{"formula": "Pm-3m SrHg(100) on C2/m BiSe2(100)", "xc": "ML-r2SCAN+rVV10 with HSE06 band edges", "remark": "this method failed a lab check", "n-SBH [eV]": 0.2}
{"formula": "R-3c LaAlO3(11-20) on P63/mmc BN(0001)", "xc": "ML-r2SCAN+rVV10 with HSE06 band edges", "valence band step from the substrate to the film [eV]": -1.0}
{"formula": "hexagonal Tb₃CuSiSe₇", "sg": "P6₃, no. 173", "case": "Cu-on-Si antisite", "xc": "ML-r2SCAN+rVV10 with HSE06 band edges", "remark": "further charges may be stable; 4f levels left out", "(+/0) level relative to the valence band maximum [eV]": 0.3}
{"formula": "AgF5", "sg": "P21", "xc": "ML-r2SCAN+U+rVV10", "effective mass (holes) [m₀]": 5}
{"formula": "NiAl(110) on top of Si₂N₂O(010) (sinoite structure)", "xc": "ML-r2SCAN+rVV10 with HSE06 band edges", "n-SBH [eV]": 4.1}
{"formula": "tetragonal ZrCo₇H₇", "sg": "I-4m2, no. 119", "xc": "ML-DFT (r2SCAN)", "formation energy from the elements [eV per atom]": 0.0}
{"formula": "CoGa/AlGaN₂(000-1) metal-semiconductor junction", "xc": "ML-DFT (r2SCAN)", "interfacial energy [J m-2]": 1.7}
{"formula": "hexagonal SrWSnN₄", "sg": "P6₃, no. 173", "case": "temperature: 300", "xc": "ML-DFT (r2SCAN)", "Tr(κL)/3 of the isotopically pure material at 300 K (BTE, r2SCAN functional) [W/mK]": 1.3}